Rough figures, taken from calculations and perturbed at random

Task: estimate the approximate HSE06 result for S on C's site in 4H-SiC.
Answer: ε(+1/0) referenced to the valence band edge 3.03 eV

Q: What does approximate HSE06 give for a complex of one Zn atom in place of a host In atom and substitutional Ge on the In site at nearest-neighbour separation in bixbyite In2O3 (remark: the host may rearrange around Zn_In(+1))?
A: The equilibrium binding energy at the host's own trapped hole's level is -0.31 eV.

Task: estimate the approximate HSE06 result for a vacant O site beside substitutional W on the Hf sublattice in baddeleyite-type HfO2.
Answer: binding energy for all-neutral constituents 0.82 eV

Q: What does approximate HSE06 give for the Si_Al-V_O pair in θ-Al2O3?
A: The binding energy of the 0 complex is 1.35 eV.

Task: estimate the approximate HSE06 result for the nearest-neighbour pair of H at an interstitial site and a single Sn vacancy in rutile SnO2 (remark: the host may rearrange around v_Sn–H_i(0); v_Sn–H_i can rearrange into a lower defect; v_Sn(0) can rearrange into a lower defect; the host may rearrange around v_Sn(0); v_Sn can rearrange into a lower defect).
Answer: binding energy evaluated at mid-gap 1.64 eV

Q: What does approximate HSE06 give for the nearest-neighbour pair of an interstitial O atom and the Si monovacancy in beta-Si3N4 (remark: v_Si–O_i(-2) can rearrange into a lower defect; v_Si–O_i can rearrange into a lower defect)?
A: The distance of the -2/-3 level below the conduction band is 2.61 eV.

Q: What does approximate r2SCAN give for Si in interstitial configuration [+4] in tetragonal ZrO2 (remark: The lowest form's or the saddle's largest moves, in the smaller cell and then in HSE06, add up to over 0.8 Å, so HSE06's value is less sure)?
A: The migration barrier (in all three dimensions) is 2.82 eV.

Q: What does approximate HSE06 give for silicon in place of one yttrium atom beside a fluorine atom occupying an oxygen site in C-type Y2O3?
A: The ε(0/-1) measured down from the conduction band edge is 0.73 eV.

Task: estimate the approximate HSE06 result for migration of interstitial tin in LiTaO3 in R3c (rhombohedral, charge +2).
Answer: migration energy (in all three dimensions) 3.42 eV

Q: What does approximate HSE06 give for Sr on La's site next to Sr on La's site in hexagonal La2O3 in P-3m1?
A: The binding energy (positive if they attract) (Fermi level at the conduction band's bottom) is -0.04 eV.

Q: What does approximate HSE06 give for a complex of a vacancy on the O sublattice and Cl substituting for O at nearest-neighbour separation in Cu2O in Pn-3m?
A: The neutral-state association energy is 0.81 eV.

Task: estimate the approximate HSE06 result for the O_N-H_i pair in Si2N2O in Cmc21 (remark: O_N–H_i(+2) is lower with its parts further apart).
Answer: pair binding energy (O_N(+1) + H_i(+1) → O_N–H_i(+2)) -1 eV